Predictions of a model fitted to DFT for possibly hypothetical materials (not simulated directly).

Formula & Space group & Theory & Plasma energy [eV] \\
\hline
Ba8AgIn2 & C2/m & ML-r2SCAN & 1.32 \\
CoPt & #194 & ML-r2SCAN & 6.51 \\
CuNi$_{5}$Zn$_{3}$ & #107 & ML-r2SCAN & 4.94 \\
HoN2 & P63/mmc & ML-r2SCAN & 4.09 \\